Crystal & Functional & Remark & low-frequency dielectric constant \\
\hline
Zr0.47Mg0.35Ti0.18O1.65 glass & ML-r²SCAN & a learned potential made the glass & 20.3 \\